Estimated by a model fitted to DFT

According to ML-estimated r2SCAN+rVV10, Ti2N (110) on Si (110) (remark: this method failed a lab check: work of separation) has a work of separation of 4.32 J/m².
At the ML-estimated r2SCAN+rVV10 level, TaN (10-11) (P-6m2) on Nb (110) shows a work of separation of 4.45 J/m².
At the ML-estimated r2SCAN+rVV10 level, MoN (10-10) on Cu3Au (100) shows a work of separation of 3.07 J/m².
According to ML-estimated r2SCAN+rVV10, PdAs2 (110) on RuAl (110) has a work of separation of 2.85 J/m².
According to ML-estimated r2SCAN+rVV10, CuS2 (100) on SrBi2Ta2O9 (100) (remark: this method failed a lab check: work of separation) has a work of separation of 0.72 J/m².
According to ML-estimated r2SCAN+rVV10, ZrMo2 (111) on hexagonal MoS2 (0001) (remark: this method failed a lab check: work of separation) has a work of separation of 2.3 J/m².
At the ML-estimated r2SCAN+rVV10 level, Cu (111) on Cd2GeAs4 (100) (remark: this method failed a lab check: work of separation) shows a work of separation of 1.67 J/m².
According to ML-estimated r2SCAN+rVV10, R32 Ni3S2(21-31) on Cmcm TaB(001) has a work of separation of 2.72 J/m².
According to ML-estimated r2SCAN+rVV10, CaCd2As2 (0001) on SrO (100) has a work of separation of 0.83 J/m².
At the ML-estimated r2SCAN+rVV10 level, ZrC (100) on PtSe2 (0001) shows a work of separation of 0.88 J/m².
At the ML-estimated r2SCAN+rVV10 level, Ir (110) on trigonal Si3N4 (10-10) (remark: this method failed a lab check: work of separation) shows a work of separation of 2.9 J/m².
At the ML-estimated r2SCAN+rVV10 level, YH2 (110) on TlI (010) (remark: this method failed a lab check: work of separation) shows a work of separation of 0.87 J/m².